ML estimates for known or invented materials

[ML-r²SCAN on a learned potential's paths] barium tungsten oxide (BaWO4) [I422], barium interstitial migration, ion charge: 2, path: the easiest: diffusion energy barrier = 0.25 eV
[ML-r²SCAN+rVV10] amorphous Ti66Ge26Se8 (at.%) (remark: a learned potential made the glass): formation energy = -0.55 eV atom⁻¹
[ML-PBE0] YbScO3 [Pnma]: electronic dielectric constant = 3.98
[ML-r²SCAN, quasi-harmonic to first order] Pt2ScInTe5 [P-1]: r²SCAN orientation-averaged coefficient of linear thermal expansion at 300 K = 11.8 ×10⁻⁶ K⁻¹
[ML-r2SCAN] amorphous La2O3–SiO2–Y2O3 (38.6 mol% La2O3, 42.5 mol% SiO2, 18.9 mol% Y2O3) (remark: a learned potential made the glass): predicted bandgap with tail states = 4.30 eV
[ML-HSE06 + spin-orbit coupling] Zn0.4375Cd0.5625Se/In0.0625Ga0.9375As on GaSb(001) (remark: this method failed a lab check): CBO (In0.0625Ga0.9375As relative to Zn0.4375Cd0.5625Se) = -0.26 eV
[ML-PBEsol + spin-orbit coupling] InPt5As [P4/mmm]: ρ(300 K) = 20.3 μΩ·cm
[ML-r2SCAN] CaCoAs2 [Pnma], neutral Ca vacancy, Ca-rich: formation energy E_f = 3.38 eV
[ML-DD-RSH-CAM] lithium carbodiimide (Li2CN2) [I4/mmm], magnesium atom occupying a lithium lattice site (remark: further charges may be stable): donor level (0/+) above E_v = 5.66 eV
[ML-HSE06] NpNaO3 [Cc], (20-1) facet, from the bulk band edges: ionization potential (IP) = 5.81 eV
[ML-r2SCAN] RuTi6As2 [P-62m], neutral titanium vacancy defect, μ_Ti at the Ti-rich limit: formation energy E_f = 1.88 eV
[ML-G0W0 with spin-orbit coupling] Cd4Te3S [P-43m]: predicted E_gap = 1.45 eV
[ML-r2SCAN] PtBi2/Si(110): interfacial energy γ = 0.47 J m⁻²
[ML-r²SCAN+rVV10] elemental antimony (Sb) [C2/m], La in dilute solid solution: impurity solution energy relative to its pure element = -1.72 eV
[ML-r2SCAN] NbH2/ZnS(001): interfacial energy γ = 0.63 J m⁻²
[ML-HSE06 on a learned potential's paths] GaMgAgTe3 [Cm], silver vacancy (Vac(Ag)) diffusion, ion charge: 1, path: the easiest: diffusion energy barrier = 0.66 eV